Surrogate-model predictions

nickel (111) on TaN-terminated tantalum nitride (101̄1) (tungsten carbide structure); ML-r2SCAN+rVV10 (remark: this method has passed no lab check, and failed one on pairs that react); ideal work of separation (W_sep) 3.91 J/m²
film of titanium (0001) [P6₃/mmc] on thallium indium disulfide (0001) [P6₃/mmc]; ML-r2SCAN+rVV10 (remark: this method failed a lab check: work of separation); separation work 0.95 J/m²
film of niobium monoxide (100) [Pm3̄m] on FeCo (110) [Pm3̄m]; ML-r2SCAN+rVV10; separation work 4.2 J/m²
film of calcium fluoride (110) [Fm3̄m] on ScAuSn (110) [F4̄3m]; ML-r2SCAN+rVV10; separation work 0.95 J/m²
I4/mmm NbPd3(001) on Pmc21 AlInN2(100) [wurtzite (11-20)]; ML-r2SCAN+rVV10 (remark: this method failed a lab check: work of separation); separation work 4.2 J/m²
film of polonium (100) [Pm3̄m] on lutetium (0001) [P6₃/mmc]; ML-r2SCAN+rVV10; separation work 2.43 J/m²
Cmcm YSi(111) on P-3m1 HfTe2(0001); ML-r2SCAN+rVV10; separation work 0.76 J/m²
P63/mmc Cd(0001) on Pm-3m TbZn(111); ML-r2SCAN+rVV10; separation work 1.9 J/m²
film of HfW₂ (111) [Fd3̄m] on lutetium (0001) [P6₃/mmc]; ML-r2SCAN+rVV10; separation work 4.17 J/m²
film of AuZn (100) [Pm3̄m] on ditantalum nitride (0001) [P3̄1m]; ML-r2SCAN+rVV10; separation work 3.77 J/m²
film of nickel monoboride (010) [Cmcm] on lanthanum monoselenide (100) [Fm3̄m]; ML-r2SCAN+rVV10; separation work 1.89 J/m²
cerium (111) on V-terminated vanadium diboride (0001) (aluminium diboride structure); ML-r2SCAN+rVV10 (remark: this method has passed no lab check, and failed one on pairs that react); ideal work of separation (W_sep) 3.35 J/m²
film of YAg (100) [Pm3̄m] on potassium trisulfide (110) [Cmc2₁]; ML-r2SCAN+rVV10 (remark: this method failed a lab check: work of separation); separation work 3.58 J/m²
film of NbIr (110) [P4/mmm] on sodium (110) [Im3̄m]; ML-r2SCAN+rVV10; separation work 1.39 J/m²
film of V₃Ge (110) [Pm3̄n] on Pd₂Ge (101̄0) [P6̄2m]; ML-r2SCAN+rVV10; separation work 4.27 J/m²
P63/mmc Os(0001) on C2/c SrSiO3(10-1); ML-r2SCAN+rVV10 (remark: this method failed a lab check: work of separation); separation work 0.93 J/m²
Pm-3m ZrIr3(100) on Fd-3m HfMo2(100); ML-r2SCAN+rVV10; separation work 6.12 J/m²
film of V₃Sb (111) [Pm3̄n] on iron (110) [Im3̄m]; ML-r2SCAN+rVV10; separation work 4.6 J/m²
film of TaNi₃ (100) [Pmmn] on trimolybdenum silicide (110) [Pm3̄n]; ML-r2SCAN+rVV10; separation work 4.86 J/m²
film of sodium (110) [Im3̄m] on Pt₃Ge₂ (100) [Pnma]; ML-r2SCAN+rVV10; separation work 1.95 J/m²
P42/n Nb3Si(100) on P63/mmc Zr(10-10); ML-r2SCAN+rVV10; separation work 4.17 J/m²
tungsten (110) on cobalt disilicide (111) (fluorite structure); ML-r2SCAN+rVV10 (remark: this method has passed no lab check, and failed one on pairs that react); ideal work of separation (W_sep) 4.47 J/m²
film of sodium yttrium sulfide (101̄1) [R3̄m] on zirconium molybdate (111̄) [C2/c]; ML-r2SCAN+rVV10; separation work 0.76 J/m²
film of indium (110) [I4/mmm] on tantalum (100) [Im3̄m]; ML-r2SCAN+rVV10; separation work 3.03 J/m²